Machine-learning estimates, not calculations

surrogate HSE06 gives Na on B's site next to O on N's site in cubic BN a defect-pair binding energy for Na_B(0) + O_N(+1) → Na_B–O_N(+1) of 2.07 eV.
estimated HSE06 predicts that C in place of one O atom paired with a Mn_i interstitial in B4 ZnO has a binding energy evaluated at mid-gap of 1.85 eV.
surrogate HSE06 predicts that the Ca_Ga-Co_i complex in β-Ga2O3 (remark: shallow levels aren't counted) has a E(+2/+1) − E_VBM of 0.33 eV.
estimated HSE06 predicts that a nitrogen atom occupying an oxygen site next to a Na_Y substitution in cubic Y2O3 has a binding energy (attraction positive) for N_O(-1) + Na_Y(-2) → N_O–Na_Y(-3) of -0.84 eV.
ML-predicted HSE06 predicts that Sn on the Ge site beside Sb in place of one Ge atom in rutile GeO2 has a complex binding energy for total charge +1 of -0.05 eV.
ML-predicted HSE06 predicts that Sn on the Ga sublattice immediately neighbouring the Y-on-Ga substitution in zinc-blende GaAs has a complex binding energy with E_F at mid-gap of -0.01 eV.
ML-predicted HSE06 predicts that the O vacancy beside substitutional N on the O sublattice in polar orthorhombic HfO2 (remark: shallow levels aren't counted) has a -1/-3 transition level relative to the CBM (downward) of 0.53 eV.
ML-estimated HSE06 predicts that a nearest-neighbor pair of the Zr vacancy and Mg in place of one Si atom in zircon, ZrSiO4 has a binding energy (positive if they attract) (Mg_Si(0) + v_Zr(0) → Mg_Si–v_Zr(0)) of 2.37 eV.
ML-HSE06 gives the Ni_Ga-V_Ga pair in zinc-blende GaP (F-43m) a reaction energy gain for Ni_Ga(-1) + v_Ga(-2) → Ni_Ga–v_Ga(-3) of -0.29 eV.
ML-estimated HSE06 predicts that a nearest-neighbor pair of interstitial Li and a Ge_i interstitial in diamond-cubic Ge has a binding energy, neutral complex from neutral partners of 0.56 eV.
ML-estimated HSE06 gives the C interstitial with Ti substituting for Si as its nearest neighbour in silicon (remark: shallow levels aren't counted) a 0/-1 thermodynamic level (from VBM) of 1.01 eV.
surrogate r2SCAN predicts that the interstitial Zr atom [+4] in Sc2O3 (bixbyite) has a migration energy of 2.37 eV.